Surrogate-model predictions

## ZnAs2 (100) on top of TbN (100)
ML-r²SCAN+rVV10 results
work of interfacial separation: 0.8 J/m2

## Pmn21 Cu2HgSiSe4(010) on R-3m RbTmS2(0001)
ML-r²SCAN+rVV10 results
work of interfacial separation: 0.3 J/m2

## LaB6 (111) on top of ScPt3 (111)
ML-r²SCAN+rVV10 results
work of interfacial separation: 4.2 J/m2

## LaTe (100) on top of NaF (100)
ML-r²SCAN+rVV10 results
remark: this method failed a lab check: work of separation
work of interfacial separation: 0.5 J/m2

## TaN (110) (rock salt type)/Pd (111) interface
ML-r²SCAN+rVV10 results
remark: this method has passed no lab check, and failed one on pairs that react
work of separation (WoS): 4.4 J/m2

## Pm-3n Nb3Te(111) on P-421m BaSe3(100)
ML-r²SCAN+rVV10 results
remark: this method failed a lab check: work of separation
work of interfacial separation: 3.3 J/m2

## TiRu (110) on top of Mg3P2 (110)
ML-r²SCAN+rVV10 results
remark: this method failed a lab check: work of separation
work of interfacial separation: 2.7 J/m2

## P4/mbm Hf3Ge2(110) on Fm-3m ScSe(100)
ML-r²SCAN+rVV10 results
work of interfacial separation: 1.7 J/m2